Estimated by a model fitted to DFT

hexagonal Co (0001) deposited on As2Se3 (010)
functional: estimated r2SCAN+rVV10
remark: this method failed a lab check: work of separation
work of separation (WoS): 1.84 J m-2

RbTbSe2 (10-14) deposited on ZnTe (110)
functional: estimated r2SCAN+rVV10
work of separation (WoS): 0.39 J m-2

P63/mmc Pt2B(0001) on P213 PdGa(111)
functional: estimated r2SCAN+rVV10
work of separation (WoS): 3.23 J m-2

PtCoO2 (0001) deposited on RbTbSe2 (0001)
functional: estimated r2SCAN+rVV10
remark: this method failed a lab check: work of separation
work of separation (WoS): 1.14 J m-2

PdTe (10-10) deposited on t-ZrO2 (100)
functional: estimated r2SCAN+rVV10
remark: this method failed a lab check: work of separation
work of separation (WoS): 0.42 J m-2

OsP2 (101) deposited on SrSnO3 (101)
functional: estimated r2SCAN+rVV10
work of separation (WoS): 1.99 J m-2

Na4OI2 (001) deposited on Cu2CdSnTe4 (001)
functional: estimated r2SCAN+rVV10
work of separation (WoS): 0.28 J m-2

HfTe5 (021) deposited on LaSn3 (110)
functional: estimated r2SCAN+rVV10
work of separation (WoS): 1.04 J m-2

P4/mmm TiAl(001) on R-3m Bi2Se3(0001)
functional: estimated r2SCAN+rVV10
remark: this method failed a lab check: work of separation
work of separation (WoS): 3.27 J m-2

TbHg (111) deposited on InSb (110)
functional: estimated r2SCAN+rVV10
remark: this method failed a lab check: work of separation
work of separation (WoS): 1.91 J m-2

Na (110) deposited on TaAs2 (20-1)
functional: estimated r2SCAN+rVV10
work of separation (WoS): 1.42 J m-2

Fm-3m Ni(110) on P21/m PbTi3O7(100)
functional: estimated r2SCAN+rVV10
remark: this method failed a lab check: work of separation
work of separation (WoS): 1.25 J m-2

Hf5Si3 (0001) deposited on PtSn2 (111)
functional: estimated r2SCAN+rVV10
work of separation (WoS): 3.11 J m-2

AcH2 (111) deposited on β-Co (110)
functional: estimated r2SCAN+rVV10
work of separation (WoS): 2.55 J m-2

V3B2 (100) deposited on Cu3Au (110)
functional: estimated r2SCAN+rVV10
work of separation (WoS): 4.15 J m-2

Ti2O3 (0001) deposited on V6C5 (0001)
functional: estimated r2SCAN+rVV10
work of separation (WoS): 3.25 J m-2

ZrAl3 (101) deposited on rhombohedral CuAlO2 (01-12)
functional: estimated r2SCAN+rVV10
remark: this method failed a lab check: work of separation
work of separation (WoS): 1.3 J m-2

Al(001) on GeO2(100) (rutile structure)
functional: estimated r2SCAN+rVV10
remark: this method failed a lab check: a work of adhesion's change between two substrates
interfacial cleavage energy: 1.86 J m-2

InGaSb2 (100) [zincblende (110)] deposited on KErTe2 (10-14)
functional: estimated r2SCAN+rVV10
work of separation (WoS): 0.48 J m-2

Ta3AlC2 (0001) deposited on ilmenite-type CaSnO3 (0001)
functional: estimated r2SCAN+rVV10
remark: this method failed a lab check: work of separation
work of separation (WoS): 2.23 J m-2

ScGe2 (010) deposited on Al (110)
functional: estimated r2SCAN+rVV10
work of separation (WoS): 2.15 J m-2

Fm-3m NaI(100) on R-3m Bi2Te3(0001)
functional: estimated r2SCAN+rVV10
work of separation (WoS): 0.19 J m-2

Fm-3m Th(100) on Pnma Co2Si(100)
functional: estimated r2SCAN+rVV10
work of separation (WoS): 4.74 J m-2

Fm-3m NbC(100) on Ibam Ba2ZnBi2(010)
functional: estimated r2SCAN+rVV10
remark: this method failed a lab check: work of separation
work of separation (WoS): 0.87 J m-2